Provenance: each value below was estimated by a machine-learned model emulating the named method, and none was calculated or measured. Some random noise has been added.

With the surrogate HSE06 functional, the pairwise binding energy for one Ti atom adsorbed on the sheet and one Pd atom in place of a host Mo atom side by side in ML MoS₂ (remark: all defects neutral) works out to 4.8 eV.
Checked the surrogate HSE06 interstitial trapping energy (energy before capture minus energy after, neutral charge states throughout) for germanium (Ge) containing the S interstitial attached to a cluster of three C substituted next to a vacancy and got 3.72 eV.
At the surrogate HSE06 level, the binding energy of the added interstitial for a dopant-vacancy complex of composition Bi4V in α-Ge after capturing one Ni atom in an interstitial position (remark: all defects neutral) is 0.97 eV.
For an interstitial Ru atom at the interface that Si(100) forms with Ba (bcc) (remark: an idealized interface), we find the surrogate r2SCAN dopant segregation energy to be -1.5 eV.
For a single Mg atom replacing Si at an interface site in the PtSi/SiGe(110) stack (remark: an idealized interface), we find the surrogate r2SCAN energy of segregation (dopant at the optimal interface site minus dopant in the semiconductor) to be -2.6 eV.
The predicted binding energy (> 0 is attractive) for neutral pair from neutral constituents for the Li_Si–W_Si pair in zincblende Si0.5Ge0.5 (an ordered alloy), using surrogate HSE06, is about 0.7 eV.
Modelling a tantalum–sodium defect pair (Ta<sub>i</sub>–Na<sub>i</sub>) in diamond-cubic germanium with surrogate HSE06, one finds that the pair binding energy (neutral pair from neutral constituents, positive = bound) is about 0.8 eV.
In the case of the Li-vacancy pair (Liᵢ–V_Si) in zinc-blende SiGe (chemically ordered alloy), the binding energy of the complex (positive if bound) for neutral defects from surrogate HSE06 is 1.6 eV.
Result for the Ta_i-Zn_Si complex in Si, surrogate HSE06 level, binding energy of the complex for neutral defects (positive if bound): 1.9 eV.
For reference, the surrogate HSE06 binding energy Eb (energy cost of separating the pair) for neutral pair from neutral constituents for the Ca_Si–Hᵢ center in diamond cubic Si (Fd-3m) is 2.2 eV.
Evaluating the pair binding energy (energy cost of separating the pair) for neutral pair from neutral constituents for oxygen-site carbon paired with a tungsten interstitial defect in rutile SnO₂ (P4₂/mnm) with surrogate HSE06 gives about 4.5 eV.
Evaluating the binding energy (positive if they attract) (between neutral defects) for Fe on Sc's site next to Mg on Sc's site in cubic Sc2O3 (Ia-3) with surrogate HSE06 gives 0.7 eV.
The surrogate HSE06 result for the pairing energy (energy released on pairing) for neutral pair from neutral constituents of the H_P–C_i pair in GaP is 3.3 eV.
